Approximate values from a learned model:

Compound  Symmetry  System  Functional  Remark  Result
β-Al0.75Ga1.25O3/β-AlIn0.5Ga0.5O3 on β-Al0.75In0.25GaO3(001)  -  -  an ML model of a dielectric-dependent hybrid + spin-orbit coupling  this method failed a lab check  CBM of β-AlIn0.5Ga0.5O3 relative to β-Al0.75Ga1.25O3 -0.48 eV
Ti3Pd5/Si (110) interface, with interfacial H  -  -  ML-r2SCAN with HSE06 band edges  this method failed a lab check  electron Schottky barrier 0.53 eV
sodium manganese rhodium sulfide (Na3MnRh3S8)  R-3m  Mn monovacancy, at the defect's most favorable μ limit  ML-r2SCAN with HSE06 band edges  further charges may be stable  formation energy ΔE_f with the Fermi level at the center of the bandgap 2.23 eV
Mg-Zr-Ir compound Mg2ZrIr2  Cmmm  -  ML-r²SCAN  -  incompressibility 103 GPa
amorphous C42Si33B16N9 at 2.850 g/cm³  -  -  ML-r²SCAN  a learned potential made the glass  zero-frequency dielectric constant 12.4
Ga4Ce3NaSiS13  I4/mmm  -  ML-r²SCAN  -  average lattice thermal conductivity κ_L at room temperature without isotope scattering (Boltzmann transport equation, r2SCAN) 1.03 W/mK
WCuScB metallic glass (atomic ratio W:Cu:Sc:B = 48:33:5:14)  -  -  ML-r²SCAN  a learned potential made the glass  formation energy per atom (E_form) 0.25 eV atom⁻¹
SrCu2GeSe4  Ama2  -  ML-HSE06 with spin-orbit coupling where it matters, averaged at 300 K, over all directions  -  average hole effective mass (HSE06) 0.83 mₑ
MnAgSeO6  C2/c  -  ML-HSE06  -  predicted energy band gap 1.13 eV
DyO2H2Cl  P2_1/m  300 K  ML-r2SCAN+rVV10  -  κ_lat without phonon-isotope scattering 5.3 W/mK
zirconium aluminum silicide (Zr3Al2Si4)  Fddd  (0 3 1) slab  ML-r²SCAN  -  WF 4.13 eV
copper iridium oxide (Cu2IrO4)  P2/m  (1 0 1) slab  ML-r²SCAN  -  surface energy σ 0.83 J m⁻²
a-TaGaSe (atomic ratio Ta:Ga:Se = 20:14:66)  -  -  ML-r2SCAN+D3  a learned potential made the glass  formation energy per atom (ΔE_f) -0.74 eV atom⁻¹
interface between Ag3Mn and a-HfO2, with 4.5 interfacial O atoms per nm²  -  -  ML-r²SCAN  a learned potential made the glass  unrelaxed work of adhesion 2.82 J m⁻²
a-Si–Mg–Al–O (27.6 at.% Si, 4.2 at.% Mg, 3.5 at.% Al and 64.7 at.% O)  -  -  ML-r2SCAN+rVV10  a learned potential made the glass  Young's modulus 74 GPa
rubidium gadolinium molybdenum oxide (RbGdMo2O8)  P4/nnc  -  ML-r²SCAN  without LO-TO splitting  highest-frequency Γ mode without LO–TO splitting 950 cm^-1